Machine-learning estimates, not calculations

When a film of cubic Co(110) on cubic CoAl(100) is calculated with ML-estimated r2SCAN+rVV10, the work of separation is 4.6 J/m².
When a film of trigonal CaMg₂As₂(0001) on orthorhombic Sc₂S₃(001) is calculated with ML-estimated r2SCAN+rVV10, the work of separation is 0.76 J/m².